Machine-learning estimates, not calculations

| Compound | Space group | Case | Method | Remark | Result |
|---|---|---|---|---|---|
| monoclinic HfO2 | - | nearest-neighbour pair of the Cr interstitial and the W-on-Hf substitution | estimated HSE06 | - | defect-pair binding energy for W_Hf(+2) + Cr_i(+3) → W_Hf–Cr_i(+5) -1.08 eV |
| wurtzite ZnO | P63mc | substitutional Ca on the Zn site and a single S atom replacing O side by side | ML-HSE06 | - | binding energy at E_F = mid-gap -0.3 eV |
| 4H-silicon carbide | - | defect pair of vanadium in an interstitial position and silicon-site tin | ML-estimated HSE06 hybrid DFT | - | association energy (positive means attraction) for Sn_Si^0 + vanadium_i^+3 ⇌ (Sn_Si–vanadium_i)^+3 0.13 eV |
| α-Al2O3 | - | single Mo atom replacing Al immediately neighbouring a single Sc atom replacing Al | estimated HSE06 | - | binding energy (positive if they attract) (Mo_Al(+2) + Sc_Al(0) → Mo_Al–Sc_Al(+2)) 0.14 eV |
| wurtzite AlN | - | W substituting for Al and Ta on the Al sublattice side by side | surrogate HSE06 | shallow levels aren't counted | (+5/+4) level measured from the valence band maximum 0.82 eV |
| tetragonal SrTiO3 | I4/mcm | Al_Ti-Re_Ti complex | ML-predicted HSE06 | - | binding energy (positive if they attract) (Al_Ti(-1) + Re_Ti(0) → Al_Ti–Re_Ti(-1)) -0.02 eV |